{"compound": "orthorhombic aluminum bismuth tungsten oxide (Al2Bi12W9O48)", "space_group": "Cmmm", "method": "ML-r²SCAN shifted to the HSE06 gap", "direct absorption onset at α = 10 μm⁻¹ [eV]": 4.2}
{"compound": "Gd3YCu2Mo2O14", "space_group": "I41/a", "method": "ML-r²SCAN shifted to the HSE06 gap", "direct absorption onset at α = 10 μm⁻¹ [eV]": 3.9}
{"compound": "hexagonal SrMg3GeN4", "space_group": "P6_3/m", "method": "ML-r²SCAN shifted to the HSE06 gap", "direct absorption onset at α = 10 μm⁻¹ [eV]": 4.0}
{"compound": "monoclinic C10H10B2N4", "space_group": "P2_1/m", "method": "ML-r²SCAN+rVV10 shifted to the HSE06 gap", "direct absorption onset at α = 10 μm⁻¹ [eV]": 5.3}
{"compound": "monoclinic lithium actinium uranium oxide (LiAcUO5)", "space_group": "C2/c", "method": "ML-r²SCAN shifted to the HSE06 gap", "direct absorption onset at α = 10 μm⁻¹ [eV]": 4.9}
{"compound": "tetragonal barium aluminum telluride (BaAl2Te4)", "space_group": "I422", "method": "ML-r²SCAN+rVV10 shifted to the HSE06 gap", "direct absorption onset at α = 10 μm⁻¹ [eV]": 3.5}
{"compound": "orthorhombic francium lead fluoride (Fr2PbF4)", "space_group": "Pbam", "method": "ML-r²SCAN shifted to the HSE06 gap", "direct absorption onset at α = 10 μm⁻¹ [eV]": 5.8}
{"compound": "orthorhombic cesium terbium beryllium selenide (CsTbBeSe3)", "space_group": "Cmcm", "method": "ML-r²SCAN shifted to the HSE06 gap", "direct absorption onset at α = 10 μm⁻¹ [eV]": 3.7}
{"compound": "triclinic C22H16F6P4Au8Se2U", "space_group": "P-1", "method": "ML-r²SCAN+rVV10 shifted to the HSE06 gap", "direct absorption onset at α = 10 μm⁻¹ [eV]": 3.0}
{"compound": "monoclinic Pb5H4MgN2O5", "space_group": "P2_1", "method": "ML-r²SCAN+rVV10 shifted to the HSE06 gap", "direct absorption onset at α = 10 μm⁻¹ [eV]": 3.2}
{"compound": "Cs2RbAsTe3", "space_group": "C2/c", "method": "ML-r²SCAN+rVV10 shifted to the HSE06 gap", "direct absorption onset at α = 10 μm⁻¹ [eV]": 2.2}
{"compound": "triclinic strontium niobium gadolinium oxide (Sr2NbGdO6)", "space_group": "P1", "method": "ML-r²SCAN+U shifted to the HSE06 gap", "direct absorption onset at α = 10 μm⁻¹ [eV]": 5.3}
{"compound": "rhombohedral MgAl4Sb4S", "space_group": "R3m", "method": "ML-r²SCAN+rVV10 shifted to the HSE06 gap", "direct absorption onset at α = 10 μm⁻¹ [eV]": 2.9}
{"compound": "trigonal cesium cadmium mercury fluoride (Cs3Cd2HgF9)", "space_group": "P-3m1", "method": "ML-r²SCAN shifted to the HSE06 gap", "direct absorption onset at α = 10 μm⁻¹ [eV]": 6.0}
{"compound": "orthorhombic LaSbS3", "space_group": "Pnma", "method": "ML-r²SCAN shifted to the HSE06 gap", "direct absorption onset at α = 10 μm⁻¹ [eV]": 2.5}
{"compound": "monoclinic barium bismuth tungsten oxide (Ba2BiWO6)", "space_group": "Pm", "method": "ML-r²SCAN+U shifted to the HSE06 gap", "direct absorption onset at α = 10 μm⁻¹ [eV]": 1.9}